* cubic ScAuSn (100)/tetragonal LaOBr (001) heterojunction: ML-r2SCAN+rVV10 with HSE06 band edges valence offset (film less substrate) 4.13 eV
* tetragonal InGaP2 (001) [zincblende (100)]/tetragonal Ba3In2O6 (001) heterojunction: ML-r2SCAN+rVV10 with HSE06 band edges valence offset (film less substrate) 1.81 eV
* cubic BaF2 (111)/chalcopyrite AgAlTe2 (110) heterojunction: ML-r2SCAN+rVV10 with HSE06 band edges valence offset (film less substrate) -4.71 eV
* monoclinic Ba2Bi2O5 (100)/monoclinic Na5NpO6 (010) heterojunction: ML-r2SCAN+rVV10 with HSE06 band edges valence offset (film less substrate) 0.78 eV
* hexagonal Na3Sb (0001)/tetragonal CuBSe2 (101) heterojunction: ML-r2SCAN+rVV10 with HSE06 band edges valence offset (film less substrate) 0.46 eV
* rhombohedral CaCN2 (11-20)/orthorhombic P (010) heterojunction: ML-r2SCAN+rVV10 with HSE06 band edges valence offset (film less substrate) -0.92 eV
* rhombohedral MgCN2 (01-12)/BaGeS3 (100) (Pm-3m) heterojunction: ML-r2SCAN+rVV10 with HSE06 band edges valence offset (film less substrate) -0.53 eV
* cubic CaTe (100)/orthorhombic Sb2Se3 (101) heterojunction: ML-r2SCAN+rVV10 with HSE06 band edges valence offset (film less substrate) 0.85 eV
* zircon-type TaBO4 (110)/trigonal BeF2 (10-11) heterojunction: ML-r2SCAN+rVV10 with HSE06 band edges valence offset (film less substrate) 2.48 eV
* Cmc21 Si2N2O(010) on Amm2 BaTiO3(010): ML-r2SCAN+rVV10 with HSE06 band edges valence offset (film less substrate) 1.23 eV
* tetragonal GeO2 (110)/emplectite BiCuS2 (001) heterojunction: ML-r2SCAN+rVV10 with HSE06 band edges valence offset (film less substrate) -2.71 eV
* columbite CaNb2O6 (100)/rhombohedral Ga2O3 (0001) heterojunction: ML-r2SCAN+rVV10 with HSE06 band edges valence offset (film less substrate) -0.49 eV
* Fm-3m Ba2MgWO6(110) on P63/mmc BN(0001): ML-r2SCAN+rVV10 with HSE06 band edges valence offset (film less substrate) -0.78 eV
* cubic ZnSe (110)/cubic InP (100) heterojunction: ML-r2SCAN+rVV10 with HSE06 band edges valence offset (film less substrate) -0.38 eV
* hexagonal LiO (10-10)/trigonal BaMg2P2 (10-11) heterojunction: ML-r2SCAN+rVV10 with HSE06 band edges valence offset (film less substrate) -1.90 eV
* orthorhombic Na3AgO2 (112)/SiC (110) (F-43m) heterojunction: ML-r2SCAN+rVV10 with HSE06 band edges valence offset (film less substrate) 0.14 eV